Formula & Space group & Theory & Remark & ω$_{max}$(Γ) [1/cm] \\
\hline
rhombohedral Mg$_{13}$Al$_2$O$_{16}$ & R-3m & ML-r2SCAN & without LO-TO splitting & 717 \\
triclinic C$_6$H$_9$N$_5$Pd & P-1 & ML-r2SCAN & without LO-TO splitting & 3389 \\
Al6InGaO12 & R32 & ML-r2SCAN & without LO-TO splitting & 794 \\
rhombohedral silver metavanadate & R-3 & ML-r2SCAN+rVV10 & without LO-TO splitting & 790 \\
triclinic Mn$_{18}$RuPb$_2$O$_{24}$ & P1 & ML-PBEsol+U & without LO-TO splitting & 586 \\
rhombohedral Ca$_2$HfSnO$_6$ & R3 & ML-r2SCAN & without LO-TO splitting & 733 \\
RbSr3Cu2O5F5 & Pc & ML-r2SCAN & without LO-TO splitting & 957 \\
tetragonal BaCrS$_2$ & P4/nmm & ML-r2SCAN & without LO-TO splitting & 328 \\
triclinic LiCrMo$_2$O$_8$ & P-1 & ML-r2SCAN+U & without LO-TO splitting & 979 \\
CaMgTiO4 & Imma & ML-r2SCAN+U & without LO-TO splitting & 704 \\
cubic cadmium metastannate & P2$_1$3 & ML-r2SCAN & without LO-TO splitting & 663 \\
monoclinic CdSnN$_3$H$_6$Br$_3$ & C2/c & ML-r2SCAN+rVV10 & without LO-TO splitting & 3583 \\
tetragonal SrB$_2$C$_2$ & I4/mcm & ML-r2SCAN & without LO-TO splitting & 1237 \\
tetragonal TlKO & I4$_1$/acd & ML-r2SCAN & without LO-TO splitting & 375 \\
monoclinic CaCSiO$_5$ & C2/c & ML-r2SCAN & without LO-TO splitting & 1361 \\
hexagonal Cs$_3$Np$_2$At$_9$ & P6$_3$/mmc & ML-r2SCAN+rVV10 & without LO-TO splitting & 135 \\
monoclinic YBeVO$_4$ & P2$_1$/m & ML-r2SCAN & without LO-TO splitting & 823 \\
FeW2O4 & Pbcm & ML-r2SCANh & without LO-TO splitting & 732 \\
Ge2IrSi21O48 & C2 & ML-r2SCAN & without LO-TO splitting & 1251 \\
monoclinic CdIn$_4$Sb$_4$S & Cm & ML-r2SCAN & without LO-TO splitting & 272 \\
trigonal LaCrSeO$_6$ & P-31c & ML-r2SCAN+U & without LO-TO splitting & 733 \\
orthorhombic Gd$_2$Te$_4$O$_{15}$ & Cmc2$_1$ & ML-r2SCAN+U+rVV10 & without LO-TO splitting & 863 \\
tetragonal BiThO & P4/nmm & ML-r2SCAN & without LO-TO splitting & 383 \\
triclinic Ca$_2$Mg$_{12}$Co$_3$Cu$_3$O$_{20}$ & P-1 & ML-r2SCAN & without LO-TO splitting & 649 \\